Estimates for ideal, clean interfaces

Crystal, Method, Remark, Work of separation [J/m²]
hexagonal Be(0001)/cubic SrN2O6(110) junction, ML-estimated r²SCAN+rVV10, this method failed a lab check: work of separation, 1.29
P63/mmc La(0001) on R-3m RbLaS2(0001), ML-estimated r²SCAN+rVV10, this method failed a lab check: work of separation, 0.19
bcc Cr(111)/tetragonal Ta2B(101) junction, ML-estimated r²SCAN+rVV10, -, 4.66
Sb(0001) on NiSi2(111) (fluorite structure), ML-estimated r²SCAN+rVV10, "this method has passed no lab check, and failed one on pairs that react", 0.66
TiSi2(021) [Cmcm]/hexagonal YB2(10-11) junction, ML-estimated r²SCAN+rVV10, -, 2.42
cubic PbTiO3(110)/cubic Li2S(110) junction, ML-estimated r²SCAN+rVV10, -, 1.4
Pm-3m YPt3(111) on R-3c InF3(01-12), ML-estimated r²SCAN+rVV10, this method failed a lab check: work of separation, 1.58
A-type sesquioxide-structured La2O3(0001) covered by Pd(001), ML-estimated r²SCAN+rVV10, this method failed a lab check: a work of adhesion's change between two substrates, 1.33